# Predictions of a model fitted to DFT for possibly hypothetical materials

crystal & symmetry & theory & electron effective mass along c [m₀] \\
\hline
MgCrTeO6 & Aea2 & ML-r2SCAN & 10.5 \\
RbMnSbI$_6$ & P312, #149 & ML-r2SCAN+U+rVV10 & 1.91 \\
YBi$_3$F$_{12}$ & R-3c, #167 & ML-r2SCAN & 1.71 \\
Sr5Y8Zn4O21 & I4/m & ML-r2SCAN & 0.51 \\
SbSi$_2$ & P4, #75 & ML-r2SCAN & 0.46 \\
K$_2$TcBr$_4$Cl$_2$ & C2/m, #12 & ML-r2SCAN+rVV10 & 3.3 \\
N11H16O3 & C2221 & ML-r2SCAN+rVV10 & 10.0 \\
Y$_3$In$_3$HfO$_8$ & R-3m, #166 & ML-r2SCAN+rVV10 & 0.88 \\
Rb$_2$Pr$_4$O$_7$ & P-31m, #162 & ML-r2SCAN & 0.85 \\
Sr2ZnSb2 & Pnma & ML-r2SCAN+rVV10 & 0.92 \\
Li$_3$Ta$_4$O$_{12}$ & P1, #1 & ML-r2SCAN & 4.0 \\
TlMnSbCl$_6$ & P312, #149 & ML-r2SCAN+U+rVV10 & 1.24 \\
CdTiO3 & Pm & ML-r2SCAN & 1.20 \\
Zr3O4NF & Amm2 & ML-r2SCAN & 1.77 \\
LiGaSi5As6 & P31m & ML-r2SCAN+rVV10 & 0.85 \\
Gd$_2$Zn$_2$O$_5$ & Pca2$_1$, #29 & ML-r2SCAN & 0.42 \\